Estimates only: a machine-learned model predicted what each named method would give, and no value below is a calculation or measurement. Some random noise has been added.

In the case of a single nickel interstitial at the interface that Si(110) forms with Ca (remark: an idealized interface), the dopant segregation energy from surrogate r²SCAN is about -2.1 eV.
At the surrogate r²SCAN level, the bulk-to-interface transfer energy (dopant energy at the best interface site minus that in the semiconductor) for one indium atom in place of a host Si atom at the junction of HfZn2 and Si(110) (remark: an idealized interface) is -1.6 eV.
In surrogate r²SCAN, the bulk-to-interface transfer energy (dopant energy at the best interface site minus that in the semiconductor) associated with carbon substituting for Ge at the plane of contact between YC2 and Ge(111) (remark: an idealized interface) is -1.1 eV.
What does surrogate r²SCAN give for the minimum segregation energy (interface minus semiconductor interior, at the most favourable site) of a single nitrogen atom replacing Si where amorphous Sc0.9Hf0.1O1.55 meets Si(100) (remark: an idealized interface; a learned potential made the glass)? about -1.84 eV.
The surrogate r²SCAN result for the best-site segregation energy (interface minus semiconductor interior) of TiAl on Si(110) with the magnesium-on-Si substitution at the interface (remark: an idealized interface) is about -2.9 eV.
Entry for the Ru_i defect at the interface between amorphous Ti0.8Si0.2O2 and SiGe(100) (remark: an idealized interface; a learned potential made the glass): surrogate r²SCAN dopant segregation energy (best interface site relative to the semiconductor interior, negative if the interface is preferred) = -0.2 eV.
For the B_i defect where V3Si meets Si(110) (remark: an idealized interface), the segregation energy (negative when the best interface site is more stable than a site inside the semiconductor) expected from surrogate r²SCAN is about -4.1 eV.
